EuCrH6 (R-3m)
functional: ML-HSE06 hybrid DFT
predicted minimum direct band gap with spin-orbit coupling: 1.71 eV

Ca4GeI4 (Pnma)
functional: ML-r2SCAN+rVV10
predicted minimum direct band gap with spin-orbit coupling: 1.06 eV

PtC2S6 (C2)
functional: ML-GW (G₀W₀@r2SCAN)
predicted minimum direct band gap with spin-orbit coupling: 2.15 eV

Y2ZrGeTe6 (P2)
functional: ML-r2SCAN+rVV10
predicted minimum direct band gap with spin-orbit coupling: 0.69 eV

CuSc2AsS2 (R3m)
functional: ML-r2SCAN+rVV10
predicted minimum direct band gap with spin-orbit coupling: 0.90 eV

Na2Pb(InO3)2 (P-3)
functional: ML-r2SCAN meta-GGA
predicted minimum direct band gap with spin-orbit coupling: 2.04 eV

Na2BiYS4 (P2/m)
functional: ML-r2SCAN meta-GGA
predicted minimum direct band gap with spin-orbit coupling: 2.11 eV

SrMgSn2F12 (P-31m)
functional: ML-r2SCAN meta-GGA
predicted minimum direct band gap with spin-orbit coupling: 6.17 eV

KBaSc3PaGa3O13 (P-1)
functional: ML-HSE06 hybrid DFT
predicted minimum direct band gap with spin-orbit coupling: 5.27 eV

Cs3TaSe4 (Pnma)
functional: ML-HSE06 hybrid DFT
predicted minimum direct band gap with spin-orbit coupling: 3.21 eV

K3NaPa4Br24 (R-3)
functional: ML-HSE06 hybrid DFT
predicted minimum direct band gap with spin-orbit coupling: 2.97 eV

Tl2GeIBrCl2 (I4mm)
functional: ML-HSE06 hybrid DFT
predicted minimum direct band gap with spin-orbit coupling: 1.65 eV

SnBiBS4 (P21)
functional: ML-r2SCAN+rVV10
predicted minimum direct band gap with spin-orbit coupling: 1.68 eV

SrYGaS4 (P21/m)
functional: ML-HSE06 hybrid DFT
predicted minimum direct band gap with spin-orbit coupling: 2.53 eV

Al4Se3S (P63mc)
functional: ML-GW (G₀W₀@r2SCAN)
predicted minimum direct band gap with spin-orbit coupling: 3.52 eV

Cs2RuH8 (P-1)
functional: ML-r2SCAN meta-GGA
predicted minimum direct band gap with spin-orbit coupling: 3.32 eV